Estimated by a model fitted to DFT

Within ML-predicted HSE, a Be-for-Hf substitution paired with a Sr-for-Hf substitution in baddeleyite-type hafnium dioxide is found to have a binding energy (positive if they attract) (Fermi level at the conduction band's bottom) of -0.15 eV.
A Ti-for-Al substitution paired with F at an interstitial site in theta-aluminium oxide was studied in surrogate HSE, where its binding energy (positive if they attract) (Ti_Al(+1) + F_i(0) → Ti_Al–F_i(+1)) equals 0.28 eV.
Within surrogate HSE, Bi at a substitutional site paired with Fe at an interstitial site in elemental silicon is found to have a binding energy (positive if they attract) (Bi_Si(0) + Fe_i(0) → Bi_Si–Fe_i(0)) of 0.09 eV.
As on Si's site next to Co on C's site in 4H-SiC (P63mc) was studied in ML-predicted HSE, where its binding energy (positive if they attract) (between neutral defects) equals 2.55 eV.
A C-for-Al substitution paired with Mn at an interstitial site in aluminium nitride was studied in surrogate HSE, where its binding energy (positive if they attract) (C_Al(+1) + Mn_i(+3) → C_Al–Mn_i(+4)) equals 0.46 eV.
A P-for-N substitution paired with a Ti-for-Ga substitution in gallium(III) nitride was studied in ML-estimated HSE, where its binding energy (positive if they attract) (Fermi level at the valence band's top) equals -0.08 eV.
B on Si's site next to interstitial C in α-quartz SiO2 (P3221) was studied in ML-HSE, where its binding energy (positive if they attract) (Fermi level at mid-gap) equals 2.66 eV.